CsBiZnTe3 in Cmcm, #63; ML-r2SCAN+rVV10; bulk modulus 23.6 GPa
Nb3Pt5Sb5 in P21/c, #14; ML-DFT-r2SCAN; bulk modulus 134 GPa